According to ML-r2SCAN meta-GGA, Mg14GaFe38SbAs20 (P-3c1) has a predicted band gap of 0.00 eV.
According to ML-HSE06 hybrid DFT, a vacant O site in yttrium sesquioxide (No. 60) (remark: further charges may be stable) has a transition level above valence band (+1/0) of 4.27 eV.
According to ML-r²SCAN+rVV10, Pm-3n V3Sb(110) on Pmc21 AlGaN2(100) [wurtzite (11-20)] (remark: this method failed a lab check) has a work of separation of 3.84 J/m².
At the ML-r²SCAN+rVV10 with HSE06 band edges level, the CaSO4(100) (Cmcm)/LiO(0001) (P63/mmc) interface shows a valence offset (film less substrate) of -3.76 eV.